Estimates for ideal, clean interfaces

NbRu(111) on Ba2Nb5O9(001)
functional: estimated r2SCAN+rVV10
W_sep: 2.72 J/m²

Pm-3m YZn(110) on C2/c BiVO4(010)
functional: estimated r2SCAN+rVV10
remark: this method failed a lab check: work of separation
W_sep: 2.26 J/m²